Machine-learning estimates, not calculations

Within surrogate r²SCAN+rVV10, orthorhombic titanium digermanide (111) on top of tetragonal Na2HgO2(001) (remark: this method failed a lab check: work of separation) is found to have a work of separation of 0.4 J/m².
Cmc21 Ag5SbS4(010) on I4/mmm Tb2O2Te(103) was studied in surrogate r²SCAN+rVV10, where its work of separation equals 0.6 J/m².
cobalt aluminide (110) on iridium oxide (100) was studied in surrogate r²SCAN+rVV10 (remark: this method has passed no lab check, and failed one on pairs that react), where its work of separation equals 3.7 J/m².
rhombohedral PtCoO2(01-12) on top of orthorhombic nickel germanide (101) was studied in surrogate r²SCAN+rVV10, where its work of separation equals 2.4 J/m².
cubic BaMoO3(100) on top of orthorhombic neodymium scandate (101) was studied in surrogate r²SCAN+rVV10 (remark: this method failed a lab check: work of separation), where its work of separation equals 2.5 J/m².
hexagonal Nb2AlC(0001) on top of cubic indium phosphide (111)B was studied in surrogate r²SCAN+rVV10 (remark: this method failed a lab check: work of separation), where its work of separation equals 3.7 J/m².
cubic niobium(100) on top of tetragonal titanium trialuminide (112) was studied in surrogate r²SCAN+rVV10, where its work of separation equals 3.4 J/m².
hexagonal niobium nitride (10-11) on top of cubic aluminum antimonide (111)A was studied in surrogate r²SCAN+rVV10 (remark: this method failed a lab check: work of separation), where its work of separation equals 2.3 J/m².
Within surrogate r²SCAN+rVV10, orthorhombic dimolybdenum carbide (101) on top of cubic thorium mononitride (111) is found to have a work of separation of 3.8 J/m².
Within surrogate r²SCAN+rVV10, cubic neodymium monotelluride (100) on top of tetragonal molybdenum disilicide (001) is found to have a work of separation of 1.9 J/m².
P21/c Pd7Se2(001) on Pm-3m LuPd(100) was studied in surrogate r²SCAN+rVV10, where its work of separation equals 4.3 J/m².
tetragonal Y2BiO2(001) on top of tetragonal gold(I) bromide (001) was studied in surrogate r²SCAN+rVV10 (remark: this method failed a lab check: work of separation), where its work of separation equals 2.7 J/m².
Within surrogate r²SCAN+rVV10, tetragonal iridium oxide (110) on top of silicon carbide (110) [F-43m] (remark: this method failed a lab check: work of separation) is found to have a work of separation of 3.6 J/m².
cubic scandium trialuminide (110) on top of cubic Co2MnSn(110) was studied in surrogate r²SCAN+rVV10, where its work of separation equals 3.3 J/m².
Fm-3m ThP(100) on I-42d ZnSiAs2(101) was studied in surrogate r²SCAN+rVV10 (remark: this method failed a lab check: work of separation), where its work of separation equals 0.8 J/m².
Within surrogate r²SCAN+rVV10, tetragonal tetrapalladium sulfide (110) on top of hexagonal V2GaC(0001) is found to have a work of separation of 4.8 J/m².